Calculated results with some random noise added

| Formula | System | Theory | Remark | Result |
|---|---|---|---|---|
| 2H-MoS2 | vacancy–phosphorus complex (Vac(Mo)–P(S)) | approximate HSE06 hybrid DFT | P_S–v_Mo(-1) can rearrange into a lower defect; P_S–v_Mo can rearrange into a lower defect | E_b (P(S)[−1] + Vac(Mo)[0] → (P(S)-Vac(Mo))[−1], > 0 is attractive) 1.11 eV |
| sapphire (Al2O3) | vacancy–carbon complex (Vac(O)–C(O)) | approximate HSE06 hybrid DFT | the host may rearrange around C_O–v_O(-2) | E_b (C(O)[−2] + Vac(O)[0] → (C(O)-Vac(O))[−2], > 0 is attractive) 0.74 eV |